Machine-learning estimates, not calculations

According to ML-HSE06, P on Si's site next to interstitial Ni in diamond cubic Si has a defect-pair binding energy for P_Si(+1) + Ni_i(0) → P_Si–Ni_i(+1) of -0.08 eV.
According to estimated r2SCAN, interstitial Se diffusion in Al2O3 in R-3c (corundum, charge 0) has a long-range migration barrier of 1.61 eV.
According to estimated HSE06, one As atom in place of a host Hf atom and N on the O sublattice on neighbouring sites in m-HfO2 has a complex binding energy with E_F at the conduction band's bottom of -0.63 eV.
At the estimated HSE06 level, a single Se atom replacing N with the Nb_Al substitutional defect as its nearest neighbour in wurtzite AlN shows a binding energy (positive if they attract) (Nb_Al(+2) + Se_N(+1) → Nb_Al–Se_N(+3)) of -1.02 eV.